# Estimates from a network trained on simulations (not calculations)

ML-r2SCAN+rVV10 gives Pd5AlI2 in bilayer form (remark: this method failed a lab check) a work of separation of 0.385 J/m².
ML-r2SCAN+rVV10 gives VLiP2S6 in bilayer form (remark: this method failed a lab check) a work of separation of 0.236 J/m².
ML-r2SCAN+rVV10 gives Nb2AgS4 in bilayer form (remark: this method failed a lab check) a work of separation of 0.406 J/m².
ML-r2SCAN+rVV10 predicts that bilayer MgPTe3 (remark: this method failed a lab check) has a work of separation of 0.247 J/m².
ML-r2SCAN+rVV10 predicts that bilayer MnGeTe (remark: this method failed a lab check) has a work of separation of 0.379 J/m².
ML-r2SCAN+rVV10 predicts that Nb2CSe2 in bilayer form (remark: this method failed a lab check) has a work of separation of 0.386 J/m².
ML-r2SCAN+rVV10 predicts that LaSeS3 in bilayer form (remark: this method failed a lab check) has a work of separation of 0.327 J/m².
ML-r2SCAN+rVV10 gives InOI in bilayer form (remark: this method failed a lab check) a work of separation of 0.227 J/m².
ML-r2SCAN+rVV10 predicts that LaGeI in bilayer form (remark: this method failed a lab check) has a work of separation of 0.230 J/m².
ML-r2SCAN+rVV10 predicts that NbTe2Cl2 in bilayer form (remark: this method failed a lab check) has a work of separation of 0.247 J/m².
ML-r2SCAN+rVV10 predicts that PdTeCl in bilayer form (remark: this method failed a lab check) has a work of separation of 0.391 J/m².
ML-r2SCAN+rVV10 predicts that ScAgAs2Se6 in bilayer form (remark: this method failed a lab check) has a work of separation of 0.278 J/m².
ML-r2SCAN+rVV10 gives Bi2Te2S in bilayer form (remark: this method failed a lab check) a work of separation of 0.289 J/m².
ML-r2SCAN+rVV10 predicts that bilayer Ni3Pb2O5(OH)4 (space group 185) (remark: this method failed a lab check) has a work of separation of 0.594 J/m².
ML-r2SCAN+rVV10 gives AlS in bilayer form (remark: this method failed a lab check) a work of separation of 0.225 J/m².
ML-r2SCAN+rVV10 predicts that SbOAs in bilayer form (remark: this method failed a lab check) has a work of separation of 0.329 J/m².